Neither calculated nor measured, every value below is a machine-learned model's estimate of what the named method would find. Some random noise has been added.

With exchange and correlation described by surrogate r²SCAN, the relaxed adhesion energy (work per area to split the interface, minimized over which surface keeps the impurity) for Rh (111) bonded to MgF2 (101) with Al at a coverage of 0.24 ML in between (remark: not checked against measurements) is 0.43 J m⁻².
Next is Na (110) in contact with SnO (001) across an interface containing 10.4 atoms of Mn per square nanometre (remark: not checked against measurements), where surrogate r²SCAN puts the work of adhesion (energy per area to part the interface into relaxed surfaces, leaving the impurity where the energy is lower) at about 0.6 J m⁻².
Method: surrogate r²SCAN; property: relaxed separation work; structure: the interface between Ru (0001) and Ta2C (01-12) containing O impurities at 6.6e14 cm⁻² (remark: not checked against measurements); value: 2.3 J m⁻².
What does surrogate r²SCAN give for the interfacial work of separation (both surfaces relaxed, impurity retained by the one that binds it more strongly) of a layer of W (110) on a substrate of B-terminated ScB2 (11-21) with N at 0.17 monolayer coverage sandwiched between them (remark: not checked against measurements)? 4.2 J m⁻².
Note on an interface holding 7.1 atoms of F per square nanometre between Ag (111) and CaMoO4 (112) (remark: not checked against measurements): work of adhesion (energy per area to part the interface into relaxed surfaces, leaving the impurity where the energy is lower) with surrogate r²SCAN is 0.81 J m⁻².
For MgO (001) covered first with 5.7 atoms of B per square nanometre and then with CoAl (110) (remark: this method failed a lab check: a work of adhesion's change between two substrates), the surrogate r2SCAN+rVV10 relaxed separation work (lower of the values for leaving the impurity on the film or on the substrate) is 1.78 J m⁻².
The work of separation (relaxed, with the impurity staying on whichever surface gives the lower energy) for Co (0001)/TiO2-terminated SrTiO3 (001) with 10.5 atoms/nm² of C between film and substrate (remark: this method failed a lab check: a work of adhesion's change between two substrates), according to surrogate r2SCAN+rVV10, is 0.7 J m⁻².
Entry for Cu (001) deposited over N at 11.4 atoms per nm² on Ti-terminated TiB2 (0001) (remark: this method has passed no lab check, and failed one on pairs that react): surrogate r2SCAN+rVV10 relaxed film-substrate work of separation = 2.7 J m⁻².
In the case of Ag (111) bonded to W-terminated WC (0001) with 1.4e15 Cl atoms per square centimetre in between (remark: not checked against measurements), the work of separation after relaxation from surrogate r²SCAN is 1.2 J m⁻².
Question: For the Cu (111)/TeO2 (101) interface with an amount of B equivalent to 2/3 ML (remark: not checked against measurements), what is the relaxed work of separation (cost per unit area of detaching the film, with the impurity on the more favourable face) in surrogate r²SCAN? Answer: about 1.62 J m⁻².
The predicted interfacial work of separation (both surfaces relaxed, impurity retained by the one that binds it more strongly) for Tl (0001) in contact with V-terminated VB2 (0001) across an interface containing N at a dose of 8.6e14 cm^-2 (remark: not checked against measurements), using surrogate r²SCAN, is 0.9 J m⁻².
The surrogate r2SCAN+rVV10 number for the relaxed interfacial work of separation of Pd (001) bonded to TaN-terminated tungsten carbide-type TaN (10-11) with B at a coverage of 0.83 ML in between (remark: this method has passed no lab check, and failed one on pairs that react) is 3.3 J m⁻².
If surrogate r²SCAN is used for the CuPd (110)/VN (001) boundary decorated with a sheet density of 1.2e15 O atoms per cm² (remark: not checked against measurements), the resulting relaxed work of separation is 0.48 J m⁻².
